Surrogate-model predictions

With ML-estimated HSE06, we obtain for B on Ga's site next to S on O's site in β-Ga2O3 a E_B (neutral) of 0.69 eV.
Calculations on Y on Al's site next to interstitial Na in alpha-Al2O3 (R-3c) with estimated HSE06 yield a binding energy (positive if they attract) (Y_Al(0) + Na_i(-1) → Y_Al–Na_i(-1)) of 0.94 eV.
Calculations on a nearest-neighbor pair of a fluorine interstitial and a beryllium atom occupying a hafnium site in polar orthorhombic HfO2 with ML-HSE06 yield a binding energy (attraction positive) for Be_Hf(-2) + F_i(-1) → Be_Hf–F_i(-3) of 0.23 eV.
With ML-estimated HSE06, we obtain for the Ti_Si-C_i pair in 4H-SiC a complex binding energy, Ti_Si(0) + C_i(-2) → Ti_Si–C_i(-2) of 1.52 eV.